Surrogate-model predictions for real and hypothetical materials (not simulated directly).

- cubic In (indium) in P4$_{1}$32, (111) face: ML-r²SCAN+rVV10 work function φ 4.0 eV
- tetragonal BaP$_{2}$Zn in P$\bar{4}$, P vacancy defect, growth conditions giving the lowest defect formation energy: ML-r²SCAN+rVV10 with HSE06 band edges (remark: further charges may be stable) formation energy with the Fermi level at midgap 1.1 eV
- tetragonal Co$_{2}$V$_{2}$Zn in P4/mbm: ML-DFT (r2SCAN) shear modulus 84 GPa
- tetragonal ordered CaMgGe$_{0.5}$Si$_{0.5}$ in P4mm, Li replacing Mg: ML-DD-RSH-CAM (remark: further charges may be stable) ε(0/1-) − E$_{v}$ 0.0 eV
- crystalline MoTiN$_{2}$/ZrO$_{2}$ gate stack, with 4.5 O/nm² at the interface: ML-DFT (r2SCAN) (remark: a learned potential made the glass; this method failed a lab check) EWF 5.0 eV
- tetragonal Al$_{3}$Ir$_{13}$ in P4/mmm: ML-r²SCAN, quasi-harmonic to first order mean linear thermal expansion coefficient at 300 K from r2SCAN 7 ×10⁻⁶ K⁻¹
- BeS in Imm2, (101) surface: ML-DFT (r2SCAN) ionization potential 6.7 eV
- hexagonal Gd$_{4}$MnOS$_{6}$(11$\bar{2}$0) slab in P6$_{3}$mc, from the bulk band edges: ML-hybrid DFT (HSE06) ionization potential 6.1 eV